Rough figures, taken from calculations and perturbed at random.

[approximate DFT-r2SCAN] The pair binding energy (isolated defects minus complex) for (La_Hf-Li_i)²⁻ formed from La_Hf¹⁻ + Li_i¹⁻ for the La_Hf–Li_i pair in monoclinic HfO2 (remark: some electrons of La_Hf–Li_i(-2) may be the host's own; some electrons of Li_i(-1) may be the host's own) is about -0.50 eV.
For a system consisting of the C_Al–Si_Al pair in alpha-Al2O3 (remark: C_Al–Si_Al(-2) has rearranged away from the named sites; the host may rearrange around C_Al–Si_Al(-2); the host may rearrange around C_Al(-3)), the approximate DFT-HSE06 pair binding energy (isolated defects minus complex) for (C_Al-Si_Al)²⁻ formed from C_Al³⁻ + Si_Al¹⁺ is about 2.1 eV.
With the approximate PBE0 functional, the pair binding energy (isolated defects minus complex) for (Ta_Hf-H_i)¹⁻ formed from Ta_Hf⁰ + H_i¹⁻ for the Ta_Hf–H_i pair in orthorhombic HfO2 (Pca21, orthorhombic) works out to about 0.16 eV.
Density functional theory with approximate DFT-r2SCAN puts the pair binding energy (isolated defects minus complex) for (Cl_Te-N_Te)⁰ formed from Cl_Te¹⁺ + N_Te¹⁻ for the Cl_Te–N_Te pair in zinc-blende ZnTe at about 0.20 eV.
The predicted pair binding energy (isolated defects minus complex) for (Mg_Cu-Zn_Cu)⁰ formed from Mg_Cu⁰ + Zn_Cu⁰ for the Mg_Cu–Zn_Cu pair in cubic Cu2O (Pn-3m, cubic) (remark: the host may rearrange around Mg_Cu–Zn_Cu(0)), using approximate DFT-HSE06, is 0.51 eV.
As for N on Se's site next to a vacancy of Se in zinc-blende ZnSe (F-43m), the pair binding energy (isolated defects minus complex) for Fermi energy at the valence band edge with approximate DFT-HSE06 comes out at about 1.41 eV.
Based on approximate DFT-HSE06, the pair binding energy (isolated defects minus complex) for (Vac_Sr-Vac_Sr)⁴⁻ formed from Vac_Sr²⁻ + Vac_Sr²⁻ for the Vac_Sr–Vac_Sr pair in tetragonal SrTiO3 (remark: sensitive to the host's soft mode; the perfect host can distort, which the reference lacks; v_Sr–v_Sr(-4) may not be converged) is estimated at about 0.19 eV.
Note that the approximate DFT-r2SCAN pair binding energy (isolated defects minus complex) for (Si_Hf-F_i)¹⁻ formed from Si_Hf⁰ + F_i¹⁻ for the Si_Hf–F_i pair in monoclinic HfO2 (remark: Si_Hf–F_i can rearrange into a lower defect; F_i can rearrange into a lower defect) is 0.41 eV.
Turning to the P_N–Sc_Ga pair in α-GaN, the approximate DFT-HSE06 pair binding energy (isolated defects minus complex) for (P_N-Sc_Ga)⁰ formed from P_N⁰ + Sc_Ga⁰ amounts to -0.39 eV.
Note that the approximate DFT-HSE06 pair binding energy (isolated defects minus complex) for Fermi energy at mid-gap for the Y_Al–Vac_Al pair in wurtzite AlN (remark: Y_Al–v_Al can rearrange into a lower defect; v_Al can rearrange into a lower defect) is about 0.13 eV.
